Properties predicted by machine learning for known or invented materials (not first-principles results)

ML-r2SCAN meta-GGA run on triclinic Hf2Ti2FeNi3Bi4 (P-1) finished: C11 = 178 GPa
ML-r2SCAN meta-GGA run on tetragonal Zr8Ti (I4/mmm) finished: C11 = 136 GPa
ML-r2SCAN meta-GGA run on hexagonal Sc2ZnAl3 (P6_3/mmc) finished: C11 = 188 GPa
ML-r2SCAN meta-GGA run on Mg3VNi2 (Fd-3m) finished: C11 = 156 GPa